Values estimated by a neural network for materials that may not exist (not calculations):

Calculations on HfSi3/a-Al2O3 with ML-DFT-r2SCAN (remark: a learned potential made the glass; this method failed a lab check) yield an effective work function (EWF) of 4.10 eV.
With ML-DFT-r2SCAN, we obtain for Zr3Y on amorphous ZrO2 (remark: a learned potential made the glass; this method failed a lab check) an effective work function (EWF) of 3.63 eV.
With ML-DFT-r2SCAN, we obtain for InAu/a-ZrO2 (remark: a learned potential made the glass; this method failed a lab check) an effective work function (EWF) of 4.11 eV.
Calculations on crystalline Zr3ScN4 on amorphous ZrO2 with ML-DFT-r2SCAN (remark: a learned potential made the glass; this method failed a lab check) yield an effective work function (EWF) of 3.44 eV.
Calculations on Hf3Al/a-HfO2 with ML-DFT-r2SCAN (remark: a learned potential made the glass; this method failed a lab check) yield an effective work function (EWF) of 3.50 eV.
Calculations on Al3Ru/a-HfSiO4 with ML-DFT-r2SCAN (remark: a learned potential made the glass; this method failed a lab check) yield an effective work function (EWF) of 3.94 eV.
Calculations on crystalline NbZr/a-Al2O3 with ML-DFT-r2SCAN (remark: a learned potential made the glass; this method failed a lab check) yield an effective work function (EWF) of 3.70 eV.
With ML-DFT-r2SCAN, we obtain for crystalline Fe3Au/a-ZrO2 (remark: a learned potential made the glass; this method failed a lab check) an effective work function (EWF) of 4.40 eV.
Calculations on crystalline MoRu/a-HfSiO4 with ML-DFT-r2SCAN (remark: a learned potential made the glass; this method failed a lab check) yield an effective work function (EWF) of 4.46 eV.
Calculations on Ta3Ba/a-Al2O3 with ML-DFT-r2SCAN (remark: a learned potential made the glass; this method failed a lab check) yield an effective work function (EWF) of 3.27 eV.
With ML-DFT-r2SCAN, we obtain for Tc3Ti/a-HfSiO4 (remark: a learned potential made the glass; this method failed a lab check) an effective work function (EWF) of 4.22 eV.
With ML-DFT-r2SCAN, we obtain for crystalline W3MnC4 on amorphous HfSiO4 (remark: a learned potential made the glass; this method failed a lab check) an effective work function (EWF) of 4.62 eV.